Surrogate-model predictions for possibly hypothetical materials:

When O-terminated diamond (110) contacted by HfOs is calculated with ML-r²SCAN, the interface energy is -2.7 J/m².